Estimates from a network trained on simulations for real and hypothetical materials.

Formula	Symmetry	Case	Method	Remark	Result
Bi$_{2}$MgS$_{4}$	C2/m	Lu substituting for Bi	an ML model of the study of a defect (r²SCAN+rVV10, against HSE06's band edges)	further charges may be stable	E$_{f}$(defect) at E$_{F}$ = (E$_{V}$ + E$_{C}$)/2 for the most favorable chemical potentials 0.38 eV
BaSiO$_{3}$ (barium metasilicate)	C2/c	Si interstitial, growth conditions giving the lowest defect formation energy	ML-r²SCAN with HSE06 band edges	further charges may be stable	defect formation energy with E$_{F}$ halfway between the VBM and CBM 2.02 eV
ZnCd2Te2S	Cmc21	S vacancy, in the growth that favours it most	ML-r²SCAN+rVV10 with HSE06 band edges	further charges may be stable	defect formation energy with E$_{F}$ halfway between the VBM and CBM 1.31 eV
AgZn$_{2}$GaTe$_{4}$	I$\bar{4}$2m	Co substituting for Ga	an ML model of the study of a defect (r²SCAN, against HSE06's band edges)	further charges may be stable	E$_{f}$(defect) at E$_{F}$ = (E$_{V}$ + E$_{C}$)/2 for the most favorable chemical potentials 0.33 eV
AsIO$_{5}$	Cc	N substituting for O	an ML model of the study of a defect (r²SCAN, against HSE06's band edges)	further charges may be stable	E$_{f}$(defect) at E$_{F}$ = (E$_{V}$ + E$_{C}$)/2 for the most favorable chemical potentials 4.19 eV
Cs2Y2USe6	C2/m, #12	Ba_{Y}, growth conditions most conducive to defect formation	ML-r²SCAN with HSE06 band edges	further charges may be stable	defect formation energy with E$_{F}$ halfway between the VBM and CBM 0.76 eV
Ag$_{3}$VSe$_{3}$O	R3m	Se-site vacancy, growth conditions giving the lowest defect formation energy	ML-r²SCAN+rVV10 with HSE06 band edges	further charges may be stable	defect formation energy with E$_{F}$ halfway between the VBM and CBM 1.46 eV
SnGe$_{7}$S$_{14}$O$_{2}$	R$\bar{3}$m	antisite S on the Ge sublattice, growth conditions giving the lowest defect formation energy	ML-r²SCAN+rVV10 with HSE06 band edges	further charges may be stable	defect formation energy with E$_{F}$ halfway between the VBM and CBM 2.25 eV
Ag$_{2}$CdSiTe$_{3}$Se	Cm	Ag interstitial	an ML model of the study of a defect (r²SCAN+rVV10, against HSE06's band edges)	further charges may be stable	E$_{f}$(defect) at E$_{F}$ = (E$_{V}$ + E$_{C}$)/2 for the most favorable chemical potentials 0.81 eV
Zn$_{4}$Te$_{3}$S	Pmm2	Se substituting for Zn, growth conditions giving the lowest defect formation energy	ML-r²SCAN+rVV10 with HSE06 band edges	further charges may be stable	defect formation energy with E$_{F}$ halfway between the VBM and CBM 2.16 eV
Bi$_{2}$Te$_{3}$ (bismuth(III) telluride)	R$\bar{3}$m	antisite Bi on the Te sublattice, growth conditions giving the lowest defect formation energy	ML-r²SCAN+rVV10 with HSE06 band edges	further charges may be stable	defect formation energy with E$_{F}$ halfway between the VBM and CBM 0.38 eV
Ga7AlAs8	F-43m	Ti on Ga's site, in the growth that favours it most	ML-r²SCAN with HSE06 band edges	further charges may be stable	defect formation energy with E$_{F}$ halfway between the VBM and CBM 1.74 eV
Cu2ZnSiSe2S2	C2	Mg on Cu's site	an ML model of the study of a defect (r²SCAN, against HSE06's band edges)	further charges may be stable	E$_{f}$(defect) at E$_{F}$ = (E$_{V}$ + E$_{C}$)/2 for the most favorable chemical potentials 1.06 eV
Ge (germanium)	P6$_{3}$/mmc	substitutional Sb atom, growth conditions giving the lowest defect formation energy	ML-r²SCAN with HSE06 band edges	further charges may be stable	defect formation energy with E$_{F}$ halfway between the VBM and CBM 0.76 eV
TiO$_{2}$ (titania)	C2/m	P substituting for O, growth conditions giving the lowest defect formation energy	ML-r²SCAN with HSE06 band edges	further charges may be stable	defect formation energy with E$_{F}$ halfway between the VBM and CBM 0.73 eV
InSi$_{8}$P	R3m	Ir substituting for Si	an ML model of the study of a defect (r²SCAN, against HSE06's band edges)	further charges may be stable	E$_{f}$(defect) at E$_{F}$ = (E$_{V}$ + E$_{C}$)/2 for the most favorable chemical potentials 2.77 eV
Sr2GeSb4S10	P42/mbc	Sb vacancy, in the growth that favours it most	ML-r²SCAN+rVV10 with HSE06 band edges	further charges may be stable	defect formation energy with E$_{F}$ halfway between the VBM and CBM 0.81 eV
Al2SiS	I-42d	Al vacancy, in the growth that favours it most	ML-r²SCAN with HSE06 band edges	further charges may be stable	defect formation energy with E$_{F}$ halfway between the VBM and CBM 2.45 eV
Be4TeSe3	P-43m	Al on Be's site, in the growth that favours it most	ML-r²SCAN+rVV10 with HSE06 band edges	further charges may be stable	defect formation energy with E$_{F}$ halfway between the VBM and CBM 0.37 eV
Na$_{5}$Pr$_{4}$Hf$_{4}$O$_{16}$F	I$\bar{4}$	Na-site vacancy, growth conditions giving the lowest defect formation energy	ML-r²SCAN with HSE06 band edges	further charges may be stable	defect formation energy with E$_{F}$ halfway between the VBM and CBM -0.15 eV
Ga$_{4}$SnO$_{8}$	C2/m	S at an interstitial site	an ML model of the study of a defect (r²SCAN, against HSE06's band edges)	further charges may be stable	E$_{f}$(defect) at E$_{F}$ = (E$_{V}$ + E$_{C}$)/2 for the most favorable chemical potentials 2.16 eV
Y$_{2}$Ga$_{3}$Bi$_{3}$Se$_{12}$	P2$_{1}$/m	F substituting for Se, growth conditions giving the lowest defect formation energy	ML-r²SCAN+rVV10 with HSE06 band edges	further charges may be stable	defect formation energy with E$_{F}$ halfway between the VBM and CBM 0.80 eV
AgAl$_{3}$P$_{2}$Te$_{2}$	P$\bar{4}$m2	Ag-site vacancy, growth conditions giving the lowest defect formation energy	ML-r²SCAN+rVV10 with HSE06 band edges	further charges may be stable	defect formation energy with E$_{F}$ halfway between the VBM and CBM -0.34 eV
Ra$_{2}$CePdO$_{6}$	Fm$\bar{3}$m	Ni at an interstitial site	an ML model of the study of a defect (r²SCAN, against HSE06's band edges, with one trapped carrier's self-interaction removed)	further charges may be stable	E$_{f}$(defect) at E$_{F}$ = (E$_{V}$ + E$_{C}$)/2 for the most favorable chemical potentials 2.50 eV
Zn2TeSe	P-4m2	Zr on Se's site	an ML model of the study of a defect (r²SCAN+rVV10, against HSE06's band edges, with one trapped carrier's self-interaction removed)	further charges may be stable	E$_{f}$(defect) at E$_{F}$ = (E$_{V}$ + E$_{C}$)/2 for the most favorable chemical potentials 3.18 eV
MgCd$_{3}$S$_{4}$	P$\bar{4}$3m	Br substituting for S	an ML model of the study of a defect (r²SCAN+rVV10, against HSE06's band edges)	further charges may be stable	E$_{f}$(defect) at E$_{F}$ = (E$_{V}$ + E$_{C}$)/2 for the most favorable chemical potentials -0.14 eV
perovskite bismuth indate	Pna2$_{1}$	In interstitial, growth conditions giving the lowest defect formation energy	ML-r²SCAN with HSE06 band edges	further charges may be stable	defect formation energy with E$_{F}$ halfway between the VBM and CBM 4.28 eV
RaNiS$_{2}$	Cmcm	S-site vacancy, growth conditions giving the lowest defect formation energy	ML-r²SCAN+rVV10 with HSE06 band edges	further charges may be stable	defect formation energy with E$_{F}$ halfway between the VBM and CBM 1.37 eV
Hg$_{2}$Ge$_{2}$AsP$_{3}$	C2	H at an interstitial site	an ML model of the study of a defect (r²SCAN, against HSE06's band edges)	further charges may be stable	E$_{f}$(defect) at E$_{F}$ = (E$_{V}$ + E$_{C}$)/2 for the most favorable chemical potentials 1.01 eV
Cu2MgGeTe4	I-42m	P on Ge's site, in the growth that favours it most	ML-r²SCAN+rVV10 with HSE06 band edges	further charges may be stable	defect formation energy with E$_{F}$ halfway between the VBM and CBM 1.50 eV
Sr2ScSbO6	P21/c	O vacancy, in the growth that favours it most	ML-r²SCAN with HSE06 band edges	further charges may be stable	defect formation energy with E$_{F}$ halfway between the VBM and CBM 1.61 eV
Ba$_{2}$GeSiP$_{4}$	Cmc2$_{1}$	Sm substituting for Ba, growth conditions giving the lowest defect formation energy	ML-r²SCAN with HSE06 band edges	further charges may be stable	defect formation energy with E$_{F}$ halfway between the VBM and CBM 0.84 eV